- S7V2Zn2 (Fdd2), (1 1 0) facet: ML-r²SCAN r²SCAN adsorption energy of O 1.22 eV
- CaAs2S4 homobilayer: ML-r2SCAN+rVV10 (remark: this method failed a lab check) work of separation 0.284 J/m2
- CaGaHfLuO6 (Pc): ML-r²SCAN bulk elastic modulus 187 GPa
- ErAs/AlN (10-10) interface: ML-r2SCAN with HSE06 band edges (remark: this method failed a lab check; 4f levels left out) ΦBn 2.59 eV
- CaAg/Si (111) interface, with Zn segregated at the interface: ML-r2SCAN with HSE06 band edges (remark: this method failed a lab check) ΦBn 0.51 eV
- CuNpS2 (Pnma), Mg dopant on a Cu site: ML-r2SCAN+rVV10 with HSE06 band edges (remark: further charges may be stable) trap level Et − Ev (+/0) 1.68 eV
- AsLaRh (I41md): ML-r2SCAN, quasi-harmonic to first order direction-averaged linear expansion coefficient αL(300 K) computed with the r2SCAN functional 9.5 ppm/K
- Al0.8125Ga0.1875Sb/In0.6875Ga0.3125As0.375P0.625 on GaSb(001): ML-HSE06+SOC (remark: this method failed a lab check) VBO (Al0.8125Ga0.1875Sb relative to In0.6875Ga0.3125As0.375P0.625) 0.27 eV
- AlGe2Ni (I4/mmm): ML-r²SCAN plasma energy ħω_p 5.97 eV
- Ca2H8IrO8 (P-1): ML-HSE06 ε_inf 3.00
- Cl4Sb2 (P-1): ML-HSE06 predicted band gap 1.99 eV
- RhSn2/SiGe (110) interface: ML-r2SCAN with HSE06 band edges (remark: this method failed a lab check) ΦBn 0.78 eV
- MgSe2Zn (Pmc21), Mg monovacancy: ML-r2SCAN+rVV10 with HSE06 band edges (remark: further charges may be stable) acceptor ionization energy (0/−) 1.09 eV
- Fe5Pd2Rh2Zr3 (Cmmm): ML-PBEsol room-temperature resistivity 33.3 uOhm cm
- Mg5Nb3Bi2C3 (P1), (03-1) surface: ML-r2SCAN+rVV10 work function 3.87 eV
- Cu3InO12Sn3Ti2 (I-4): ML-r2SCAN, quasi-harmonic to first order direction-averaged linear expansion coefficient αL(300 K) computed with the r2SCAN functional 9.2 ppm/K